Estimates, from a fitted model

For each compound: ML-estimated bulk modulus K [GPa]; ML-estimated thermal conductivity κ [W/(m K)]
Ga₄Ba₃O₉: 79 3.03
CaNiSi₁.₈₄Ge₀.₁₆O₆: 130 4.16
NiN₂: 210 31.9
PrSc₀.₈₅₅Ti₀.₀₉₅Sb: 66 2.60
ZnRh2F8: 55 2.99
W₃O: 330 14.0
CePt₂Ga₇: 110 19.8
Ni₂CuRb₂Br₂Cl₆: 18 0.79
Ir₀.₈₆Ru₀.₁₄: 340 129
Se₂GeO₄ (space group Pnma, orthorhombic): 38 2.98
Gd3Mn6Cu4Au3: 90 16.4
MgKPO₄: 52 2.14
In₃V₂Ba₄F₂₇: 40 1.08
ZnAg2C4N4: 20 1.06
ZnTmAs: 78 8.5
H2N: 12 4.27
Dy₂Rb₃: 6.5 5.9
Ta₀.₈₆W₀.₁₄: 210 42.6
Y₂Se₃: 55 2.59
PdO₁.₈Te₀.₂: 170 7.8
FeAl₈Ce₂ (space group P4/mmm, tetragonal): 90 6.9
Pb₀.₃₇Sn₀.₆₃Te: 41 1.91
Ta₀.₇W₀.₃B: 320 44.7
NiYb₈Te₁₃: 48 0.72
Fe₂Zn₃O₆: 170 7.1
Cr₂GeO₄: 130 3.61
NiFeCrGe: 170 6.4
MoC: 350 130
NbZrSi: 150 27.0
Pu2C3-type Gd₂C₃: 120 4.37
Zr3Se: 110 2.61
CeNi4Sb12: 90 7.2